## Sc6SbSe4 (Cmcm)
ML-hybrid DFT (HSE06) results
estimated energy gap: 0.00 eV

## Sc5CS4 (Pbam)
ML-hybrid DFT (HSE06) results
estimated energy gap: 0.00 eV

## Nb6Cu3BHO20 (#6)
ML-hybrid DFT (HSE06) results
estimated energy gap: 2.97 eV

## Sc4Zr3SnO14 (#8)
ML-hybrid DFT (HSE06) results
estimated energy gap: 4.96 eV

## C5H4BrNO (P222)
ML-hybrid DFT (HSE06) results
estimated energy gap: 4.23 eV

## Sn7WO16 (#148)
ML-hybrid DFT (HSE06) results
estimated energy gap: 0.39 eV

## NaCdScF6 (#102)
ML-hybrid DFT (HSE06) results
estimated energy gap: 7.49 eV

## Lu4SnGe2S12 (P1)
ML-hybrid DFT (HSE06) results
estimated energy gap: 2.64 eV

## ZnSnF6 (zinc hexafluorostannate) (#166)
ML-evGW0 results
estimated energy gap: 9.00 eV

## Zn6Sn3Pd4O8 (P4122)
ML-hybrid DFT (HSE06) results
estimated energy gap: 0.19 eV

## Si4OsRu3O16 (P4bm)
ML-hybrid DFT (HSE06) results
estimated energy gap: 1.47 eV

## Cu16AlB15Se32 (#82)
ML-hybrid DFT (HSE06) results
estimated energy gap: 2.57 eV

## Co3Mn3Nb2O16 (P1)
ML-hybrid DFT (HSE06) results
estimated energy gap: 2.74 eV

## W3O6(P2O7) (#227)
ML-hybrid DFT (HSE06) results
estimated energy gap: 0.15 eV

## SmTiO2N (#7)
ML-hybrid DFT (HSE06) results
remark: 4f levels left out
estimated energy gap: 2.94 eV

## LiAg3Au4Ga8Te16 (#82)
ML-HSEsol results
estimated energy gap: 0.94 eV